Estimated by a model fitted to DFT

{"compound": "O₂Sn", "space_group": "P4₂/mnm", "system": "N diffusing interstitially, rutile, 1- charge state", "method": "surrogate r²SCAN", "migration barrier [eV]": 1.53}